compound	theory	remark	mass density (ρ) [g/cm3]
amorphous Zr14S32Se54	ML-r²SCAN+rVV10	a learned potential made the glass	3.82
glassy Hf0.69Ba0.31O1.25N0.293	ML-r²SCAN+rVV10	a learned potential made the glass	7.92
glassy 88TiO2·10HfO2·2SiO2	ML-r²SCAN+rVV10	a learned potential made the glass	4.52
a-Co90Mo4Zr4B2	ML-DFT (r2SCAN)	a learned potential made the glass	8.82